Estimates, from a fitted model

# ML-estimated total thermal conductivity [W/(m K)]; ML-estimated volume per atom [Å³]; ML-estimated bulk modulus [GPa]
KZnBi, 2.11 32.1 26
Bi1 K3 S10 Si2 Tb2, 0.72 24.9 34
Cl6 Pb1 Rb4, 0.473 33.9 14
Zn0.08Hg0.92Te, 1.02 33.2 44
BeAl1.97Cr0.03O4, 26.8 8.20 240
Ba4GdB3O10, 1.52 15.16 80
Ba1 O4 S3, 1.67 18.15 27
TbTlS2, 1.30 26.0 48
ZnGe0.2Si0.8As2, 8.4 21.7 74
Bi1 La1 O3, 1.42 16.50 74
Ca1.004Mg0.982Fe0.011Mn0.003Te0.01C1.99O6, 5.5 10.64 100
HfS5, 5.1 22.2 25
Sb1 Se3 Tl3 (space group No. 160), 0.318 29.5 19
Co1 Lu1 S3, 2.84 18.31 79
Cd2 Si1, 7.4 21.9 63
Ce3Cr3OsS11, 1.47 19.61 80